Ge3Sb6PbSe19 (P21/c), (10-1) surface by ML-r2SCAN+rVV10 → E_surf 0.23 J m-2
CoF5Ga (Immm), (100) surface plane by ML-r²SCAN → E_surf 0.58 J m-2
MgBr2 (Pbca), (111) surface by ML-r2SCAN+rVV10 → E_surf 0.30 J m-2
Cu8Au7AlO16 (P1), (011) surface by ML-r²SCAN → E_surf 0.55 J m-2
Co3Nb (Pm-3m), (110) surface plane by ML-r²SCAN → E_surf 2.78 J m-2
Ir16O48TiY7 (P31m), (0001) surface plane by ML-r²SCAN → E_surf 1.02 J m-2
Ag2MnSe3 (C2/c), (31-1) surface plane by ML-r²SCAN → E_surf 0.34 J m-2
B3Mo2 (R-3m), (0001) surface plane by ML-r2SCAN+rVV10 → E_surf 2.62 J m-2
Se4Zr3 (P63/m), (11-20) surface plane by ML-r²SCAN → E_surf 0.72 J m-2
VRh4Zn2Si (P4/mmm), (001) surface by ML-r²SCAN → E_surf 2.09 J m-2
Fe3CoSi4 (P31), (01-13) surface by ML-r²SCAN → E_surf 2.23 J m-2
Ga2Sn3Zn3 (Pmmm), (001) surface plane by ML-r²SCAN → E_surf 0.41 J m-2
Se5SnZn4 (Pnma), (001) surface plane by ML-r2SCAN+rVV10 → E_surf 0.40 J m-2
Al6Ca5 (P-6m2), (0001) surface plane by ML-r²SCAN → E_surf 0.70 J m-2
AuSc6Zn5 (Cmmm), (131) surface plane by ML-r²SCAN → E_surf 1.42 J m-2
N3VZr (Cmcm), (001) surface plane by ML-GGA-PBEsol → E_surf 1.45 J m-2
CNSnY3 (P-3m1), (10-12) surface plane by ML-GGA-PBEsol → E_surf 1.13 J m-2
Ru2Sc2Cu (R-3m), (11-20) surface by ML-DFT-LDA → E_surf 1.96 J m-2
tin(II) fluoride (SnF2) (P21/c), (011) surface plane by ML-r2SCAN+rVV10 → E_surf 0.26 J m-2
Mo2O12Rb6W (P-1), (10-1) surface plane by ML-r2SCAN+rVV10 → E_surf 0.32 J m-2
BiMnTaO5 (C2/c), (100) surface by ML-r2SCAN+U → E_surf 0.52 J m-2
Cs2MnSe2 (Pccm), (120) surface plane by ML-r2SCAN+rVV10 → E_surf 0.30 J m-2
Co3Mo7Si6 (P-62m), (11-20) surface plane by ML-r²SCAN → E_surf 2.45 J m-2
CoO4Zn (P2/c), (010) surface plane by ML-r²SCAN → E_surf 0.64 J m-2